| Formula | Symmetry | System | Functional | Remark | Result |
|---|---|---|---|---|---|
| (210) MnFeRh<sub>2</sub> surface | Fm-3m | - | ML-GGA-PBEsol | - | work function 4.4 eV |
| monolayer h-BN contacted by Pd(110) | - | - | ML-r2SCAN+rVV10 | - | unrelaxed work of separation 0.7 J/m² |
| In<sub>0.0625</sub>Al<sub>0.4375</sub>Ga<sub>0.5</sub>N/Al<sub>x</sub>Ga<sub>1−x</sub>N (x = 0.625) on a (0001) AlN substrate | - | - | ML-HSE06 + SOC | this method failed a lab check | hole barrier from the first layer into the second 0.3 eV |
| TbPdIr | Cmcm | (001) surface | ML-r²SCAN | - | work function 3.8 eV |
| monolayer phosphorene contacted by PdTe<sub>2</sub> | - | - | ML-r2SCAN+rVV10 with HSE06 band edges | this method failed a lab check | electron barrier 0.8 eV |
| Sm<sub>3</sub>Au<sub>3</sub>As<sub>4</sub> | I-43d | - | ML-r2SCAN+rVV10 | - | formation energy -1.0 eV/atom |
| B<sub>16</sub>TeSe<sub>15</sub> | Cm | - | ML-r²SCAN | - | shear modulus 32 GPa |
| C7H7BrN4 | P21/c | - | ML-r2SCAN+rVV10 | - | formation energy 0.0 eV/atom |
| (121) Cu<sub>3</sub>Ga<sub>9</sub>O<sub>16</sub> surface | P-1 | - | ML-r2SCAN+U | - | surface energy 1.1 J/m2 |
| (NH<sub>4</sub>)<sub>2</sub>LiGaF<sub>6</sub> | Fm-3m | - | ML-r²SCAN | - | electronic permittivity by r2SCAN 2.1 |
| Sr<sub>4</sub>CaO<sub>5</sub> | I4/m | N atom occupying an O lattice site | ML-r2SCAN with HSE06 band edges | further charges may be stable | transition level above valence band (0/-1) 2.6 eV |
| Zn2P2O7 | C2/m | (110) surface | ML-r2SCAN+rVV10 | - | ionization energy 7.7 eV |
| monolayer α-In<sub>2</sub>Se<sub>3</sub> (octahedral In down) contacted by RuO<sub>2</sub>(110) | - | - | ML-r2SCAN+rVV10 | - | unrelaxed work of separation 0.5 J/m² |
| amorphous Zr83Fe17 oxide | - | - | ML-r2SCAN+rVV10 | a learned potential made the glass | Young's modulus 133 GPa |
| NiGa2O4 | Imma | (001) surface | ML-r2SCAN+U | - | ionization energy 8.2 eV |
| Heusler Co<sub>2</sub>FeGa(111) covered by cubic SrF<sub>2</sub>(110) | - | - | ML-r2SCAN+rVV10 | this method failed a lab check | work of separation 1.1 J/m² |
| Hf–Lu–O–N glass (35.8 at.% Hf, 3.1 at.% Lu, 30.5 at.% O and 30.5 at.% N) | - | - | ML-r2SCAN with HSE06's shift | a learned potential made the glass; this method failed a lab check | estimated Tauc gap 3.2 eV |
| In2SnTe | I-42d | Te vacancy | an ML model of the study of a defect (r2SCAN, against HSE06's band edges) | further charges may be stable | defect's formation energy in mid-gap, under the growth that favours it 1.6 eV |
| Sn(100) coating on Ni<sub>2</sub>Si(101) | - | - | ML-r2SCAN+rVV10 | this method failed a lab check | work of separation 2.2 J/m² |
| Ba<sub>3</sub>ScIr<sub>2</sub>O<sub>9</sub> | P-3m1 | - | ML-HSE | - | estimated band gap 0.0 eV |
| CaY<sub>3</sub>Te<sub>3</sub>I<sub>2</sub> | P3m1 | - | ML-r2SCAN+rVV10 | - | bulk modulus 29 GPa |
| (110) Rh<sub>2</sub>InCu surface | Fm-3m | - | ML-RPBE | - | adsorption energy of N by RPBE 0.0 eV |
| (041) Lu<sub>3</sub>SiC surface | Cmcm | - | ML-RPBE | - | adsorption energy of H by RPBE -1.0 eV |
| fcc Au(111) covered by cubic TiN(100), fit 3 | - | - | ML-r2SCAN+rVV10 | this method failed a lab check | work of separation 1.6 J/m² |
| V<sub>8</sub>C<sub>3</sub>NS<sub>3</sub> | R-3m | - | ML-r²SCAN | - | shear modulus 125 GPa |
| HoAuTeS | Cmcm | - | ML-r²SCAN | - | hole mass 0.3 m_e |
| WMoS8 | P-1 | - | ML-r²SCAN | - | hole mass 3.1 m_e |
| a-SiO<sub>2</sub> with an Al<sub>3</sub>Ir metal gate | - | - | ML-r²SCAN | a learned potential made the glass; this method failed a lab check | effective work function 3.9 eV |
| Na<sub>2</sub>Ir<sub>2</sub>TiO<sub>6</sub> | C2/m | - | ML-r²SCAN | - | hole mass 2.5 m_e |
| Sc<sub>3</sub>O<sub>4</sub>F | Cmce | temperature: 300 | ML-r²SCAN | - | mean lattice thermal conductivity with one isotope of each element at 300 K by the Boltzmann equation in r2SCAN 9 W/(m K) |
| CaCuNi<sub>4</sub>SeO<sub>7</sub> | Pnma | at 300 kelvin | ML-r²SCAN | - | isotopically pure lattice thermal conductivity 5 W/(m K) |
| K<sub>2</sub>LiYCl<sub>6</sub> | P2<sub>1</sub>/c | - | ML-HSE | - | estimated band gap 6.7 eV |